Within ML-r2SCAN+rVV10, an AgYTe$_{2}$(101)/Mg$_{2}$Sn(111) stack (remark: this method failed a lab check) is found to have an ideal work of separation (W$_{sep}$) of 0.6 J/m².